Estimates for ideal, clean interfaces

According to estimated r2SCAN+rVV10, a RuAl(111) (Pm-3m)/Se(10-10) (P3_121) stack (remark: this method failed a lab check: work of separation) has a work of separation of 3.52 J m-2.
According to estimated r2SCAN+rVV10, Pm-3m LaPb3(100) on I4/mmm Ba4As2O(001) (remark: this method failed a lab check: work of separation) has a work of separation of 1.03 J m-2.